{"compound": "zinc chromium tin fluoride (Zn₂Cr₃Sn₅F₂₀)", "space_group": "#2", "method": "ML-r²SCAN+U", "ρ [g cm⁻³]": 4.71}
{"compound": "NbRhCuGa intermetallic", "space_group": "#216", "method": "ML-DFT (r2SCAN)", "highest piezoelectric harvester figure of merit [GPa]": 1.88}